# Output of a DFT surrogate for possibly hypothetical materials

compound & space group & theory & remark & result \\
\hline
(01-12)-oriented TlScIn2Cl6 surface & No. 148 & ML-r2SCAN+rVV10 & - & surface energy 0.20 J/m² \\
a-HfO2 with a crystalline Ta3Ni metal gate & - & ML-DFT-r2SCAN & a learned potential made the glass & unrelaxed work of separation 3.48 J/m² \\